Machine-learning estimates, not calculations

Formula & Case & Method & Result \\
\hline
monoclinic ZrO2 & Ba occupying one Zr site paired with the H interstitial at nearest-neighbour distance & ML-predicted HSE06 & charge-neutral pair binding energy 3.84 eV \\
wurtzite AlN & one Ba atom in place of a host Al atom in the first coordination shell of O at a site normally held by N & estimated HSE06 & binding energy of the complex formed via Ba_Al(0) + O_N(+1) → Ba_Al–O_N(+1) 1.21 eV \\